Properties predicted by machine learning for real and hypothetical materials (not calculations):

Within ML-r2SCAN, La3Al8Pd4Au3 [I-43m, No. 217] is found to have a bulk modulus K of 108 GPa.
Ba5WZn6 [Cmmm, No. 65] was studied in ML-r2SCAN, where its shear modulus equals 15.6 GPa.
Within ML-r²SCAN+rVV10 with HSE06 band edges, R-3m NaInS2(10-14) on F-43m AlAs(100) is found to have an Ev(NaInS2) - Ev(AlAs) of -1.76 eV.
Within ML-r2SCAN, amorphous Hf67Al18Ta15 oxide (remark: a learned potential made the glass) is found to have an εs of 17.5.